Estimated by a model fitted to DFT

cubic TiW(100) [bcc (100)] on a B1 NaI(100) substrate by ML-estimated r2SCAN+rVV10 (remark: this method failed a lab check: work of separation) -> ideal work of separation 0.66 J m⁻²
tetragonal Ca₄As₂O(001) on a NaCl-type LiH(100) substrate by ML-estimated r2SCAN+rVV10 -> ideal work of separation 0.43 J m⁻²
trigonal La₂O₂Se(011̄1) on a tetragonal GeO₂(110) substrate by ML-estimated r2SCAN+rVV10 -> ideal work of separation 0.86 J m⁻²
α-Th(100) on a hexagonal AuSn(101̄0) substrate by ML-estimated r2SCAN+rVV10 -> ideal work of separation 2.75 J m⁻²
hexagonal Si₃N₄(0001) on a trigonal Sm₂O₂S(0001) substrate by ML-estimated r2SCAN+rVV10 -> ideal work of separation 3.2 J m⁻²
Pnma ZrPtGe(101) on P-62m TaN(10-10) by ML-estimated r2SCAN+rVV10 -> ideal work of separation 3.42 J m⁻²
Pnma SrY2O4(001) on I-42d CuBS2(101) by ML-estimated r2SCAN+rVV10 -> ideal work of separation 0.96 J m⁻²
Fm-3m ScSb(100) on Cmcm YSi(111) by ML-estimated r2SCAN+rVV10 -> ideal work of separation 1.26 J m⁻²
cubic TmMg(100) on a cubic TaN(100) substrate by ML-estimated r2SCAN+rVV10 -> ideal work of separation 2.53 J m⁻²
P6/mmm LaCu2(0001) on R-3m SrSn2As2(0001) by ML-estimated r2SCAN+rVV10 -> ideal work of separation 1.59 J m⁻²
orthorhombic Y₃Ge₅(001) on a tetragonal BaNb₇O₉(001) substrate by ML-estimated r2SCAN+rVV10 -> ideal work of separation 1.16 J m⁻²
face-centered cubic Ag(111) on an orthorhombic YGe(001) substrate by ML-estimated r2SCAN+rVV10 -> ideal work of separation 1.65 J m⁻²
tetragonal Mn₂Au(110) on a tetragonal Mo₃B₂(110) substrate by ML-estimated r2SCAN+rVV10 -> ideal work of separation 3.93 J m⁻²
tetragonal SrGa₄(103) on an orthorhombic Pd₃Te₂(010) substrate by ML-estimated r2SCAN+rVV10 -> ideal work of separation 1.82 J m⁻²
rhombohedral Bi(0001) on a cubic NaF(100) substrate by ML-estimated r2SCAN+rVV10 (remark: this method failed a lab check: work of separation) -> ideal work of separation 0.21 J m⁻²
Co(0001) on CaCO3(10−14) (calcite structure) by ML-estimated r2SCAN+rVV10 (remark: this method failed a lab check: a work of adhesion's change between two substrates) -> ideal work of separation 0.72 J m⁻²
M-LiTa₃O₈(110) on a rhombohedral BaTiF₆(011̄2) substrate by ML-estimated r2SCAN+rVV10 -> ideal work of separation 0.83 J m⁻²
cubic NbO(110) on a cubic YPd₃(110) substrate by ML-estimated r2SCAN+rVV10 -> ideal work of separation 3.39 J m⁻²
L12 ScRh₃(100) on a face-centered cubic Pt(100) substrate by ML-estimated r2SCAN+rVV10 -> ideal work of separation 5.61 J m⁻²
Pm-3m ScRh3(100) on Ibam SiS2(010) by ML-estimated r2SCAN+rVV10 (remark: this method failed a lab check: work of separation) -> ideal work of separation 2.43 J m⁻²
cubic GaAs(100) on a cubic Na₂S(111) substrate by ML-estimated r2SCAN+rVV10 -> ideal work of separation 0.65 J m⁻²
orthorhombic LaRh(001) on an orthorhombic FeSe₂(010) substrate by ML-estimated r2SCAN+rVV10 (remark: this method failed a lab check: work of separation) -> ideal work of separation 2.16 J m⁻²
Os(0001) bonded to LaInO₃(001) (orthorhombic perovskite type) by ML-estimated r2SCAN+rVV10 (remark: this method failed a lab check: a work of adhesion's change between two substrates) -> ideal work of separation 2.1 J m⁻²
I4/mmm NbGa3(112) on Fm-3m ZrN(100) by ML-estimated r2SCAN+rVV10 -> ideal work of separation 2.01 J m⁻²